Estimated by a model fitted to DFT

1. θ-Al2O3, +1 state of vacancy-assisted As on O sites (with V_O): estimated r2SCAN migration barrier 3.33 eV